Estimated by a model fitted to DFT

Calculations on BaO(100) on a CsCl(110) substrate with surrogate r²SCAN+rVV10 yield a work of interfacial separation of 0.41 J/m².
Calculations on Pm-3m HfIr3(110) on Pm-3m ScPt3(111) with surrogate r²SCAN+rVV10 yield a work of interfacial separation of 4.23 J/m².